Learned estimates of DFT results for known or invented materials

[ML-HSE] Sn2GeSeS2 (space group P-43m): predicted band gap with spin-orbit coupling = 1.1 eV
[ML-HSE] KScIn2Br6 (space group R-3): predicted band gap with spin-orbit coupling = 3.6 eV
[ML-HSEsol] In31SmSe32S16 (space group Cm) (remark: 4f levels left out): predicted band gap with spin-orbit coupling = 2.1 eV
[ML-r²SCAN] Zr4AgInN2 (space group P-6m2): predicted band gap with spin-orbit coupling = 0.0 eV